# Output of a DFT surrogate for known or invented materials

1. junction between Ag0.5Na0.5NbO3 and Pb0.5Sr0.5SnO3 (substrate: PbTiO3(001)): an ML model of a dielectric-dependent hybrid+SOC (remark: this method failed a lab check) electron barrier from the first layer into the second 0.84 eV